monoclinic K4P2O6·4H2O (space group P21/c); ML-r2SCAN+rVV10 shifted to the HSE06 gap; static refractive index n(0) 1.523
I-42m Cu2HgSiTe4(001) on Amm2 KNbO3(010); ML-r2SCAN+rVV10 with HSE06 band edges; conduction band discontinuity ΔE_c (positive if higher in Cu2HgSiTe4) 0.39 eV
hexagonal Ga4Te3W6Se15 (space group P63/m); ML-r2SCAN+rVV10; spin-orbit-corrected cohesive energy E_coh 4.31 eV atom⁻¹
rhombohedral Fe12Rh5 intermetallic (space group R32); ML-DFT-r2SCAN; Debye temperature (Θ_D) 421 K
monoclinic V2ZnP3I3 (space group C2/c); ML-DFT-r2SCAN; wavenumber of the most intense infrared band 287 1/cm
tetragonal ordered Mg0.5Zn0.5Pt (space group P4/mmm); ML-DFT-r2SCAN; ε_2^inter(1.25 eV) 17.8
triclinic yttrium indium nitride (YInN2) (space group P-1); ML-DFT-HSE06; electronic polarizability 9.2 Å³ per formula unit
monoclinic Zn2Sn2AsP3 (13-1) surface (space group C2), from the bulk band edges; ML-DFT-r2SCAN; EA 4.13 eV
Im-3m Nb(100) on P63/mmc MoS2(0001); ML-r2SCAN+rVV10 with HSE06 band edges (remark: this method failed a lab check); φ_Bp 0.80 eV
orthorhombic La5Bi intermetallic (space group Cmmm); ML-DFT-r2SCAN; ħω_p (max) 3.59 eV
tetragonal Ca2CuFeO3S (111) surface (space group P4/nmm); ML-DFT-r2SCAN; predicted energy gap at the surface 0.47 eV
tetragonal Zr3BIrCN7 (space group P42/mnm); ML-DFT-r2SCAN; separation between the lowest conduction band and the next one of the same spin 0.06 eV